Surrogate-model predictions

[surrogate r2SCAN+rVV10] trigonal MgCl₂ (0001)/trigonal CaZn₂As₂ (0001) interface: work of separation = 0.21 J m⁻²
[surrogate r2SCAN+rVV10] W (111) [Im3̄m]/rhombohedral RbYS₂ (101̄1) interface (remark: this method failed a lab check: work of separation): work of separation = 1.02 J m⁻²